{"compound": "Mn in Cu at 500 K", "method": "ML-r2SCAN meta-GGA", "grain boundary segregation free energy [eV]": -0.24}
{"compound": "Nb in Pt at 600 K", "method": "ML-r2SCAN meta-GGA", "grain boundary segregation free energy [eV]": -0.07}
{"compound": "gold in aluminum at 700 K", "method": "ML-r2SCAN meta-GGA", "grain boundary segregation free energy [eV]": -0.44}
{"compound": "cobalt in palladium at 550 K", "method": "ML-r2SCAN meta-GGA", "grain boundary segregation free energy [eV]": -0.17}
{"compound": "gold in nickel at 550 K", "method": "ML-r2SCAN meta-GGA", "grain boundary segregation free energy [eV]": -0.61}
{"compound": "Zr in Ru at 500 K", "method": "ML-r2SCAN meta-GGA", "grain boundary segregation free energy [eV]": -0.66}
{"compound": "iodine in copper at 750 K", "method": "ML-r2SCAN meta-GGA", "grain boundary segregation free energy [eV]": -1.27}
{"compound": "Ge in Cu at 550 K", "method": "ML-r2SCAN meta-GGA", "grain boundary segregation free energy [eV]": -0.39}
{"compound": "technetium in nickel at 800 K", "method": "ML-r2SCAN meta-GGA", "grain boundary segregation free energy [eV]": -0.22}
{"compound": "Te in Pd at 600 K", "method": "ML-r2SCAN meta-GGA", "grain boundary segregation free energy [eV]": -0.53}
{"compound": "Te in Al at 500 K", "method": "ML-r2SCAN meta-GGA", "grain boundary segregation free energy [eV]": -1.09}
{"compound": "zirconium in aluminum at 400 K", "method": "ML-r2SCAN meta-GGA", "grain boundary segregation free energy [eV]": -0.47}